{"compound": "Hf5Si3 on an AlP (110) substrate", "method": "ML-r2SCAN meta-GGA", "interface energy [J/m²]": 0.80}
{"compound": "Sc2CuBS5", "space_group": "Pna21", "system": "F on S's site", "method": "ML-HSE06 hybrid DFT", "remark": "further charges may be stable", "transition level above valence band (0/-1) [eV]": 2.32}